{"compound": "amorphous Cu73Zr27", "method": "ML-DFT (r2SCAN)", "remark": "a learned potential made the glass; the modulus is about 15% above a fully relaxed glass's", "Young's modulus [GPa]": 91}